Estimated by a model fitted to DFT

{"compound": "MoP(10-11) [P-6m2] on Ca2SnO4(010) [Pbam]", "method": "ML-predicted r2SCAN+rVV10", "remark": "this method failed a lab check: work of separation", "work of separation [J/m²]": 2}
{"compound": "Li2Se(110) [Fm-3m] on LaScO3(100) [Pnma]", "method": "ML-predicted r2SCAN+rVV10", "work of separation [J/m²]": 1.32}
{"compound": "P63/mmc Hf(10-10) on I41/a BaMoO4(101)", "method": "ML-predicted r2SCAN+rVV10", "remark": "this method failed a lab check: work of separation", "work of separation [J/m²]": 1.65}
{"compound": "KN3(112) [I4/mcm] on WSe2(0001) [P63/mmc]", "method": "ML-predicted r2SCAN+rVV10", "work of separation [J/m²]": 0.27}